ML-r2SCAN+rVV10 predicts that the CaFe2O4-type SrIn2O4 (100)/cubic PbS (111) interface has a dipole-induced potential shift at the interface of -0.08 eV.
ML-r2SCAN+rVV10 predicts that the orthorhombic PtSi (100)/rhombohedral Al2O3 (01-12) interface has a dipole-induced potential shift at the interface of 1.34 eV.
ML-r2SCAN+rVV10 predicts that Fm-3m KF(100) on Imm2 SrSi6N8(010) has a dipole-induced potential shift at the interface of -3.49 eV.
ML-r2SCAN+rVV10 predicts that R-3 CaSnO3(10-14) on I-42d CuInS2(110) has a dipole-induced potential shift at the interface of -0.60 eV.
ML-r2SCAN+rVV10 predicts that I4/mcm Ta2Ni(211) on P-3m1 SrZn2P2(0001) has a dipole-induced potential shift at the interface of 0.40 eV.
ML-r2SCAN+rVV10 predicts that the antiperovskite Sr3BiN (110)/tetragonal SnO2 (100) interface has a dipole-induced potential shift at the interface of -3.93 eV.
ML-r2SCAN+rVV10 predicts that Fd-3m HfW2(111) on Fd-3m C(100), fit 3 has a dipole-induced potential shift at the interface of -1.32 eV.
ML-r2SCAN+rVV10 predicts that P4/nmm BaHfN2(001) on Pnma LaRhO3(110) has a dipole-induced potential shift at the interface of -1.84 eV.
ML-r2SCAN+rVV10 predicts that the rhombohedral CuRhO2 (01-12)/hexagonal BN (0001) interface, coincidence cell 2 has a dipole-induced potential shift at the interface of 0.62 eV.
ML-r2SCAN+rVV10 predicts that the antiperovskite Sr3BiN (110)/orthorhombic Y3TaO7 (010) interface has a dipole-induced potential shift at the interface of -0.98 eV.
ML-r2SCAN+rVV10 gives the cubic LaPt2 (110)/perovskite CaSnO3 (010) interface, coincidence cell 4 a dipole-induced potential shift at the interface of -0.97 eV.
ML-r2SCAN+rVV10 gives the bcc Ta (110)/orthorhombic CaZrO3 (100) interface a dipole-induced potential shift at the interface of 2.21 eV.
ML-r2SCAN+rVV10 gives the tetragonal ZnGeAs2 (101)/trigonal CaCd2Sb2 (0001) interface a dipole-induced potential shift at the interface of 0.40 eV.
ML-r2SCAN+rVV10 gives the ferroelectric orthorhombic HfO2 (110)/perovskite YScO3 (100) interface a dipole-induced potential shift at the interface of -0.10 eV.
ML-r2SCAN+rVV10 predicts that the SiO2 (001) (P41212)/rhombohedral ZnSnO3 (11-20) interface has a dipole-induced potential shift at the interface of 1.92 eV.
ML-r2SCAN+rVV10 predicts that P63/mmc Pt2B(0001) on P-4m2 InGaAs2(100) [zincblende (110)] has a dipole-induced potential shift at the interface of 0.96 eV.
ML-r2SCAN+rVV10 predicts that the cubic Cu3Au (100)/tetragonal BiOCl (001) interface has a dipole-induced potential shift at the interface of 0.10 eV.
ML-r2SCAN+rVV10 predicts that the tetragonal ZrH2 (112)/cubic Dy2O3 (110) interface has a dipole-induced potential shift at the interface of 1.60 eV.
ML-r2SCAN+rVV10 predicts that the orthorhombic AlInN2 (010) [wurtzite (10-10)]/cubic Ar (110) interface has a dipole-induced potential shift at the interface of 0.47 eV.
ML-r2SCAN+rVV10 predicts that the orthorhombic ZnSiN2 (010)/cubic Si (100) interface has a dipole-induced potential shift at the interface of -0.50 eV.
ML-r2SCAN+rVV10 predicts that the rhombohedral CdCl2 (0001)/trigonal GeO2 (10-10) interface has a dipole-induced potential shift at the interface of -0.42 eV.
ML-r2SCAN+rVV10 gives R-3m RbLuSe2(0001) on Fdd2 Sr3P4(110) a dipole-induced potential shift at the interface of -2.27 eV.
ML-r2SCAN+rVV10 gives the rutile IrO2 (110)/rhombohedral GeTe (11-20) interface a dipole-induced potential shift at the interface of 1.39 eV.
ML-r2SCAN+rVV10 predicts that the cubic CdTe (100)/orthorhombic PtF4 (100) interface has a dipole-induced potential shift at the interface of -3.74 eV.